Al2 B2 F2 O6 Sn1 in I4<sub>1</sub>/amd, substitutional Sb on the Sn site by ML-r2SCAN with HSE06 band edges (remark: further charges may be stable) => transition level ε(0/-) measured from the VBM 3.79 eV
Cl4 Li2 Mg1 in Cmmm, missing Cl atom by ML-r2SCAN with HSE06 band edges (remark: further charges may be stable) => transition level ε(0/-) measured from the VBM 5.72 eV
Sc2 Se3 in P-31c, substitutional Mg on the Se site by ML-DD-RSH-CAM (remark: further charges may be stable) => transition level ε(0/-) measured from the VBM 2.03 eV
N3 Na1 Si2 in Cmc2<sub>1</sub>, missing N atom by ML-r2SCAN with HSE06 band edges (remark: further charges may be stable) => transition level ε(0/-) measured from the VBM 4.11 eV
Bi(BI4)3 in I4/m, Sn on Bi's site by ML-r2SCAN with HSE06 band edges (remark: further charges may be stable) => transition level ε(0/-) measured from the VBM 1.17 eV
BaCuSi2P3 in P21/m, O on P's site by ML-HSE (remark: further charges may be stable) => transition level ε(0/-) measured from the VBM 1.06 eV
As2 S3 in P-1, substitutional Bi on the As site by ML-DD-RSH-CAM (remark: further charges may be stable) => transition level ε(0/-) measured from the VBM 2.34 eV
barytocalcite BaCa(CO<sub>3</sub>)<sub>2</sub>, substitutional Cl on the O site by ML-HSE (remark: further charges may be stable) => transition level ε(0/-) measured from the VBM 3.59 eV